## SrIn6MoO12 (P-1, No. 2)
ML-HSE06 results
predicted bandgap: 1.30 eV

## KBiF6 (R-3, No. 148)
ML-r2SCAN results
remark: without LO-TO splitting
highest optical phonon frequency at Γ: 558 1/cm

## Al0.6875Ga0.3125As0.125P0.875/In0.1875Ga0.8125As0.9375P0.0625 interface, pseudomorphic on In0.0625Al0.9375P(001)
ML-HSE06 + spin-orbit coupling results
remark: this method failed a lab check
valence band step from In0.1875Ga0.8125As0.9375P0.0625 to Al0.6875Ga0.3125As0.125P0.875: -1.03 eV

## CuSCN (P63mc), As on S's site
an ML model of the study of a defect (r²SCAN, against HSE06's band edges) results
remark: further charges may be stable
ΔHf of the defect at EF = E_VBM + Eg/2 in its most favorable growth limit: 0.95 eV

## β-(Al0.125Ga0.875)2O3/β-Ga2O3 interface, pseudomorphic on β-AlGaO3(010)
an ML model of a dielectric-dependent hybrid + spin-orbit coupling results
remark: this method failed a lab check
conduction band step from β-Al0.25Ga1.75O3 to β-Ga2O3: -0.27 eV

## Pd2PtAgB (P4/mmm)
ML-r2SCAN results
predicted bandgap: 0.00 eV

## Pr3SmPd2Zr2O14 (C2/m, No. 12), neutral O vacancy defect, O-rich
ML-r2SCAN results
defect formation enthalpy ΔHf: 2.42 eV

## YMg3Ag2(10-10) slab (P6/mmm, No. 191)
ML-r2SCAN results
surface energy γ: 0.97 J m⁻²

## CeP5Al2 (I4/mmm)
ML-r2SCAN results
bulk modulus: 84 GPa

## Li3Te5As12S10 (P-3m1)
ML-r²SCAN+rVV10 results
modulus of rigidity (G): 17.0 GPa

## C5NCl5(010) slab (Pc, No. 7)
ML-r²SCAN+rVV10 results
E_vac − E_VBM: 6.66 eV

## Pd(111)/ML BiOBr junction
ML-r²SCAN+rVV10 results
rigid work of separation: 0.65 J m⁻²